Estimates, from a fitted model

For each compound: ML-estimated Young's modulus [GPa]; ML-estimated thermal conductivity λ [W/(cm K)]
NbCrS₄ (niobium chromium sulfide) is 78, 0.051
Nb-Os compound Nb₀.₄₁Os₀.₅₉ is 310, 0.163
Zr₂Ti₃N₂O₃ is 300, 0.095
Au3.23Rh0.77 (Fm-3m) is 100, 0.70
Ti-V compound Ti₃V₅ is 80, 0.146
Nd₀.₈₄Y₁.₁₆O₃ (neodymium yttrium oxide) is 180, 0.0329
Fe₅O₃ (iron oxide) (#193) is 140, 0.066
VAlO (vanadium aluminum oxide) is 240, 0.081
EuGe₂Au₂ is 76, 0.206
Ba0.92Ni4Sb5.3Sn6.7 (Im-3) is 110, 0.174
BeGa₃O (beryllium gallium oxide) is 100, 0.223
Ta-Co-Fe-Al compound Ta₀.₃₃Co₀.₀₃₃₅Fe₀.₃₀₁₅Al₀.₃₃₅ (#194) is 250, 0.061
Er₀.₆₀₀₃Gd₀.₀₆₆₇Yb₀.₆₆₇Lu₀.₆₆₇Ge₂O₇ is 160, 0.0345
Fe-Cr compound Fe₀.₈₁Cr₀.₁₉ is 230, 0.208
Mo0.99Re0.01 (Im-3m) is 330, 1.41
Nd4Si4C is 120, 0.0498